# Estimates from a network trained on simulations for real and hypothetical materials (not simulated directly)

Crystal & Functional & Remark & Unrelaxed interfacial separation energy per unit area [J/m²] \\
\hline
crystalline Mo3TiC4/amorphous HfSiO4 interface & ML-r2SCAN & a learned potential made the glass & 0.76 \\
Nb3Cu/amorphous ZrO2 interface, with 2 O/nm² at the interface & ML-r2SCAN & a learned potential made the glass & 3.33 \\